Surrogate-model predictions

Calculations on In(101) (I4/mmm) grown on SnNb2O6(100) (C2/c) with estimated r2SCAN+rVV10 (remark: this method failed a lab check: work of separation) yield a work of separation per unit area of 0.55 J/m2.
Calculations on YIr2(110) (Fd-3m) grown on CaO(100) (Fm-3m) with estimated r2SCAN+rVV10 (remark: this method failed a lab check: work of separation) yield a work of separation per unit area of 1.19 J/m2.
With estimated r2SCAN+rVV10, we obtain for SrTl(111) (Pm-3m) grown on Ba3V2O8(0001) (R-3m) (remark: this method failed a lab check: work of separation) a work of separation per unit area of 1.18 J/m2.
Calculations on SrGa4(112) (I4/mmm) grown on Ni3Sn4(001) (C2/m) with estimated r2SCAN+rVV10 yield a work of separation per unit area of 1.49 J/m2.
With estimated r2SCAN+rVV10, we obtain for Mg(0001)/β-NaFeO2-type LiGaO2(010) (remark: this method failed a lab check: a work of adhesion's change between two substrates) an interface separation energy of 1.42 J/m2.
Calculations on Ti5Si4(001) (P4_12_12) grown on PtCoO2(11-20) (R-3m) with estimated r2SCAN+rVV10 yield a work of separation per unit area of 4.1 J/m2.
Calculations on LaCuO2(11-20) (R-3m) grown on WSe2(0001) (P6_3/mmc) with estimated r2SCAN+rVV10 yield a work of separation per unit area of 0.44 J/m2.
With estimated r2SCAN+rVV10, we obtain for Zr2Ni(211) (I4/mcm) grown on In(110) (I4/mmm) a work of separation per unit area of 2.97 J/m2.